Surrogate-model predictions

Within ML-HSE06, an extra, interstitial C atom beside a F_O substitution in rock-salt MgO is found to have a binding energy of the pair in charge state -1 of 2.03 eV.

A nearest-neighbor pair of Ba replacing a Zr atom and Al substituting for Zr in monoclinic ZrO2 was studied in ML-estimated HSE06, where its energy released by the reaction Al_Zr(0) + Ba_Zr(0) → Al_Zr–Ba_Zr(0) equals 1.89 eV.